Predictions of a model fitted to DFT for possibly hypothetical materials

With ML-r²SCAN+U, we obtain for MgMnO5Si [P-1] a CBM effective mass of 3 m0.

With ML-r²SCAN+rVV10, we obtain for Cl4I2Rb2Tc [P1] a hole mass of 2.5 m0.

Calculations on NiAl(110) on GeO2(0001) (quartz structure) with ML-r²SCAN+rVV10 with HSE06 band edges yield an n-type barrier height of 0.5 eV.

With ML-r²SCAN+rVV10 with HSE06 band edges, we obtain for S(Cr) in lithium chromium sulfide LiCr5S8 [Cm] (remark: further charges may be stable) an acceptor ionization energy (0/-1) of 1.3 eV.

Calculations on a-As15Si8Te70S7 with ML-r²SCAN+D3 (remark: a learned potential made the glass) yield a formation energy per atom (ΔEf) of 0.0 eV atom⁻¹.

With ML-DFT-r2SCAN, we obtain for the (100) surface of SrCu3O4 [Pm-3n] (from the bulk band edges) an ionisation energy of 2.6 eV.

With ML-r²SCAN with hybrid band edges, we obtain for the amorphous BPrO3/4H-SiC heterojunction (remark: a learned potential made the glass; this method failed a lab check; 4f levels left out) an electron injection barrier of 1.2 eV.

Calculations on the Fe-Cu-Al compound Fe2CuAl3 [P4/mmm] with ML-DFT-r2SCAN yield an ωp of 3.2 eV.

Calculations on Ba2Cu3Te2 [C2/m] with ML-r²SCAN+rVV10 yield a predicted electronic band gap of 0.0 eV.

Calculations on BN(110) [F-43m] covered by CoPt(001) [P4/mmm] with ML-r²SCAN+rVV10 with HSE06 band edges (remark: this method failed a lab check) yield an n-type barrier height of 3.1 eV.

With ML-HSE06+SOC, we obtain for the GaAs/AlSb0.9375As0.0625 heterojunction grown on GaSb(001) (remark: this method failed a lab check) a valence-band edge of GaAs above that of AlAs0.0625Sb0.9375 of 0.2 eV.

Calculations on Ni(001) on a BP(110) substrate with ML-r²SCAN+rVV10 with HSE06 band edges yield an n-type barrier height of 1.4 eV.

With ML-DFT-r2SCAN, we obtain for the cesium magnesium fluoride Cs4Mg3F10 [Cmce] a CBM effective mass of 0.5 m0.

Calculations on amorphous As19Sb11Sc42S28 with ML-r²SCAN with HSE06's shift (remark: a learned potential made the glass; this method failed a lab check) yield a predicted optical gap E_opt from Tauc extrapolation of 1.9 eV.

With ML-DFT-r2SCAN, we obtain for amorphous 27.4Y2O3–45.9SiO2–26.8MgO (mol%) (remark: a learned potential made the glass) a formation energy per atom (ΔEf) of -3.3 eV atom⁻¹.

Calculations on the magnesium titanium tungsten oxide MgTiWO6 [P42nm] with ML-DFT-r2SCAN yield a formation enthalpy of -2.8 eV atom⁻¹.